# Learned estimates of DFT results for real and hypothetical materials

[ML-r2SCAN with hybrid band edges] amorphous Al0.6Ta0.4O1.9 on monolayer MoSe2 (remark: a learned potential made the glass; this method failed a lab check): electron barrier = 1.28 eV
[ML-r2SCAN with hybrid band edges] a-LuYO₃ on a 4H-SiC substrate (remark: a learned potential made the glass; this method failed a lab check): electron barrier = -0.08 eV